Calculated results with some random noise added

Formula; Symmetry; System; Functional; Binding energy (isolated defects minus complex) for In_Hf′ + N_O′ -> (In_Hf–N_O)′′ [eV]
monoclinic HfO₂; P2₁/c; substitutional nitrogen impurity at the oxygen site next to a substitutional indium impurity at the hafnium site; approximate hybrid DFT (HSE06); -0.03